Estimated by a model fitted to DFT

compound & system & method & result \\
\hline
monoclinic ZrO2 & P_O-Se_O pair & surrogate HSE06 & binding energy (positive if they attract) (P_O(+3) + Se_O(0) → P_O–Se_O(+3)) 1.4 eV \\
Hf0.5Zr0.5O2 in hafnia's polar orthorhombic form, with Hf and Zr in alternate (001) planes & B atom occupying a Zr site paired with a Zr vacancy & surrogate HSE06 & reaction energy gain for B_Zr(-1) + v_Zr(0) → B_Zr–v_Zr(-1) 1.07 eV \\